Machine-learning estimates, not calculations

| Compound | Symmetry | System | Functional | Remark | Result |
|---|---|---|---|---|---|
| 4H-SiC | P63mc | P on C's site next to Pd on C's site | ML-predicted HSE06 | shallow levels aren't counted | ε(0/1-) − Ev 2.42 eV |
| α-Al2O3 | R-3c | Ge on Al's site next to Mo on Al's site | surrogate HSE06 | shallow levels aren't counted | ε(3-/4-) − Ev 7.92 eV |